Machine-learning estimates, not calculations

According to estimated HSE06, interstitial Cu next to interstitial O in cubic Y2O3 (space group Ia-3) has a binding energy of the complex ((Cuᵢ-Oᵢ)′′′ from Cuᵢ′ + Oᵢ′′, energy released on pairing) of -0.22 eV.

According to estimated HSE06, Nb on Al's site next to P on O's site in α-Al2O3 (space group R-3c) has a binding energy of the complex ((Nb(Al)-P(O))• from Nb(Al)•• + P(O)′, energy released on pairing) of 2.47 eV.

At the estimated HSE06 level, the W(Ga)-Cl(P) complex in zinc-blende GaP shows a binding energy of the complex ((Cl(P)-W(Ga))× from Cl(P)× + W(Ga)×, energy released on pairing) of 1.12 eV.

At the ML-estimated HSE06 level, interstitial Li next to interstitial Li in diamond-cubic Ge (space group Fd-3m) shows a binding energy of the complex ((Liᵢ-Liᵢ)× from Liᵢ• + Liᵢ• + 2 e⁻, energy released on pairing) of 0 eV.

At the ML-HSE06 level, the Crᵢ-Ba(Si) complex in diamond cubic Si shows a binding energy of the complex ((Ba(Si)-Crᵢ)′ from Ba(Si)′′ + Crᵢ•, energy released on pairing) of 1.26 eV.

At the ML-estimated HSE06 level, the Oᵢ-Hf(Cd) complex in zinc-blende CdTe (space group F4̄3m, #216) shows a binding energy of the complex ((Hf(Cd)-Oᵢ)•• from Hf(Cd)•• + Oᵢ×, energy released on pairing) of 0.33 eV.

According to surrogate HSE06, the P(Hf)-N(O) complex in HfSiO₄ (space group I4₁/amd, #141) has a binding energy of the complex ((N(O)-P(Hf))•• from N(O)• + P(Hf)•, energy released on pairing) of 0.97 eV.

According to ML-HSE06, the Sc(Mg)-P(Mg) complex in MgO (space group Fm3̄m, #225) has a binding energy of the complex ((P(Mg)-Sc(Mg))•• from P(Mg)• + Sc(Mg)•, energy released on pairing) of -0.07 eV.

According to ML-HSE06, the Oᵢ-P(As) complex in zinc-blende GaAs (space group F4̄3m, #216) has a binding energy of the complex (neutral pair from neutral constituents, energy released on pairing) of 0.4 eV.

At the ML-HSE06 level, the Si(N)-S(N) complex in β-Si₃N₄ shows a binding energy of the complex (neutral pair from neutral constituents, energy released on pairing) of 2.7 eV.

At the ML-predicted HSE06 level, the Liᵢ-Cd(Si) complex in alpha-quartz SiO₂ shows a binding energy of the complex (neutral pair from neutral constituents, energy released on pairing) of 7.42 eV.

At the surrogate HSE06 level, the Sn(Zr)-Na(Si) complex in zircon-type ZrSiO₄ shows a binding energy of the complex ((Na(Si)-Sn(Zr))′′′ from Na(Si)′′′ + Sn(Zr)×, energy released on pairing) of 0.43 eV.

At the ML-predicted HSE06 level, Ag on Cu's site next to Cl on O's site in Cu2O (space group Pn-3m) shows a binding energy of the complex ((Ag(Cu)-Cl(O))′ from Ag(Cu)× + Cl(O)′, energy released on pairing) of 0.21 eV.

According to ML-estimated HSE06, Ag on Ge's site next to Sc on Ge's site in zinc-blende SiGe (space group F-43m) (an ordered alloy) has a binding energy of the complex ((Ag(Ge)-Sc(Ge))′′ from Ag(Ge)′ + Sc(Ge)′, energy released on pairing) of 0.06 eV.

At the ML-predicted HSE06 level, the Niᵢ-Re(Al) complex in w-AlN shows a binding energy of the complex ((Re(Al)-Niᵢ)′′ from Re(Al)′ + Niᵢ′, energy released on pairing) of 0.97 eV.

According to ML-predicted HSE06, the Y(Zn)-Si(Zn) complex in zincite (ZnO) has a binding energy of the complex ((Si(Zn)-Y(Zn))••• from Si(Zn)•• + Y(Zn)•, energy released on pairing) of -0.87 eV.

According to estimated HSE06, the Liᵢ-Liᵢ complex in monoclinic Ga₂O₃ has a binding energy of the complex ((Liᵢ-Liᵢ)•• from Liᵢ• + Liᵢ•, energy released on pairing) of -0.19 eV.

At the ML-predicted HSE06 level, the V(O)-Cd(Hf) complex in monoclinic HfO₂ shows a binding energy of the complex (neutral pair from neutral constituents, energy released on pairing) of 7.31 eV.

According to ML-HSE06, a pair made of an interstitial vanadium atom and zinc-site indium in zinc-blende ZnS (space group F4̄3m, #216) has a binding energy of the complex ((In(Zn)-vanadiumᵢ)••• from In(Zn)• + vanadiumᵢ••, energy released on pairing) of -0.85 eV.

At the ML-estimated HSE06 level, the V(Ga)-Br(Sb) complex in zinc-blende GaSb (space group F4̄3m, #216) shows a binding energy of the complex ((Br(Sb)-V(Ga))× from Br(Sb)•• + V(Ga)′′, energy released on pairing) of 1.69 eV.

According to surrogate HSE06, the Ta(In)-C(As) complex in CuAu-I ordered GaInAs₂ (space group P4̄m2, #115) (an ordered alloy) has a binding energy of the complex ((C(As)-Ta(In))× from C(As)′ + Ta(In)•, energy released on pairing) of 0.4 eV.

At the surrogate HSE06 level, the Sb(Si)-Lu(Si) complex in 4H-SiC shows a binding energy of the complex (EF = Ev + Eg/2, energy released on pairing) of 0.3 eV.

At the ML-estimated HSE06 level, the Hᵢ-Cᵢ complex in cubic InP (space group F4̄3m, #216) shows a binding energy of the complex ((Cᵢ-Hᵢ)′ from Cᵢ′ + Hᵢ• + e⁻, energy released on pairing) of 1.78 eV.

At the ML-estimated HSE06 level, Se on N's site next to Zn on B's site in h-BN (space group P63/mmc) shows a binding energy of the complex ((Se(N)-Zn(B))• from Se(N)• + Zn(B)×, energy released on pairing) of 1.05 eV.